Machine-learning estimates, not calculations

| Compound | Functional | Remark | Interfacial cleavage energy [J/m2] |
|---|---|---|---|
| interface between Hf(0001) and antifluorite-structured Li2O(110) | ML-predicted r2SCAN+rVV10 | this method failed a lab check: a work of adhesion's change between two substrates | 1.6 |